1. interface between Hf0.7Ga0.3O1.35N0.34 and GaN: ML-r2SCAN with hybrid band edges (remark: a learned potential made the glass; this method failed a lab check) electron barrier 1.29 eV
2. interface between Ca2Tm2O5 and GaAs: ML-r2SCAN with hybrid band edges (remark: a learned potential made the glass; this method failed a lab check; 4f levels left out) electron barrier 1.70 eV
3. amorphous Hf1O1.22N0.52 on Ge: ML-r2SCAN with hybrid band edges (remark: a learned potential made the glass; this method failed a lab check) electron barrier 1.96 eV
4. interface between Be0.7Ta0.3O1.45 and 4H-SiC: ML-r2SCAN with hybrid band edges (remark: a learned potential made the glass; this method failed a lab check) electron barrier 0.79 eV